Estimates for ideal, clean interfaces

the BeTe(100) [F-43m]/InGaSb2(001) [P-4m2] [zincblende (100)] interface was studied in ML-estimated r2SCAN+rVV10, where its work of separation equals 0.84 J/m².
the Pd2Si(10-10) [P-62m]/ScSi(111) [Cmcm] interface was studied in ML-estimated r2SCAN+rVV10, where its work of separation equals 2.89 J/m².
Within ML-estimated r2SCAN+rVV10, the C(111) [Fd-3m]/Pd3P2S8(0001) [P-3m1] interface is found to have a work of separation of 1.2 J/m².
Pnma LaLuO3(001) on Pnma BaI2(101) was studied in ML-estimated r2SCAN+rVV10, where its work of separation equals 0.65 J/m².
the Ir4Si5(100) [P2_1/m]/Pt6Si5(001) [P2_1/m] interface was studied in ML-estimated r2SCAN+rVV10, where its work of separation equals 3.35 J/m².
Within ML-estimated r2SCAN+rVV10, the Cu3Sn(001) [Pmmn]/Mo2N(001) [I4_1/amd] interface is found to have a work of separation of 2.53 J/m².
Within ML-estimated r2SCAN+rVV10, the TaP(101) [I4_1md]/TiB(101) [Pnma] interface is found to have a work of separation of 4.31 J/m².
Within ML-estimated r2SCAN+rVV10, the Ni2Ge(100) [Pnma]/TaB(010) [Cmcm] interface is found to have a work of separation of 4.56 J/m².
Within ML-estimated r2SCAN+rVV10, the Ir(111) [Fm-3m]/TaB(111) [Cmcm] interface is found to have a work of separation of 5.42 J/m².
Ce(111) deposited on Na2O(110) was studied in ML-estimated r2SCAN+rVV10 (remark: this method failed a lab check: a work of adhesion's change between two substrates), where its work of separation equals 1.58 J/m².
the K2PtCl4(111) [P4/mmm]/Rb2S(110) [Fm-3m] interface was studied in ML-estimated r2SCAN+rVV10, where its work of separation equals 0.42 J/m².
Within ML-estimated r2SCAN+rVV10, Fm-3m DyH2(111) on Ibam SiS2(100) (remark: this method failed a lab check: work of separation) is found to have a work of separation of 0.43 J/m².
Within ML-estimated r2SCAN+rVV10, Fm-3m ZrB12(111) on Fd-3m YRh2(111) is found to have a work of separation of 5.56 J/m².
the NbIr3(110) [Pm-3m]/Li(110) [Im-3m] interface was studied in ML-estimated r2SCAN+rVV10, where its work of separation equals 3.32 J/m².
Within ML-estimated r2SCAN+rVV10, the YbHg(111) [Pm-3m]/Xe(110) [Fm-3m] interface (remark: this method failed a lab check: work of separation) is found to have a work of separation of 0.28 J/m².
Within ML-estimated r2SCAN+rVV10, In(101) deposited on SnO2-terminated BaSnO3(001) (remark: this method failed a lab check: a work of adhesion's change between two substrates) is found to have a work of separation of 1.15 J/m².
Within ML-estimated r2SCAN+rVV10, the LiGa(111) [Fd-3m]/CaI2(0001) [P-3m1] interface (remark: this method failed a lab check: work of separation) is found to have a work of separation of 0.23 J/m².
the In(101) [I4/mmm]/Sc2S3(001) [Fddd] interface was studied in ML-estimated r2SCAN+rVV10 (remark: this method failed a lab check: work of separation), where its work of separation equals 0.63 J/m².
Within ML-estimated r2SCAN+rVV10, I4/mmm Pt2Si(112) on Pnma Sb2Se3(101) (remark: this method failed a lab check: work of separation) is found to have a work of separation of 1.07 J/m².
Within ML-estimated r2SCAN+rVV10, the W(100) [Pm-3n]/PdGa(110) [P2_13] interface is found to have a work of separation of 4.18 J/m².
Ru(0001) deposited on α-cristobalite-type SiO2(111) was studied in ML-estimated r2SCAN+rVV10 (remark: this method failed a lab check: a work of adhesion's change between two substrates), where its work of separation equals 1.03 J/m².
Fm-3m KCl(100) on Fm-3m CaS(100) was studied in ML-estimated r2SCAN+rVV10, where its work of separation equals 0.27 J/m².
Within ML-estimated r2SCAN+rVV10, the TaGe2(0001) [P6_222]/BaSnF6(11-20) [R-3] interface (remark: this method failed a lab check: work of separation) is found to have a work of separation of 0.89 J/m².
Within ML-estimated r2SCAN+rVV10, the YZn(100) [Pm-3m]/SrO(100) [Fm-3m] interface (remark: this method failed a lab check: work of separation) is found to have a work of separation of 1.67 J/m².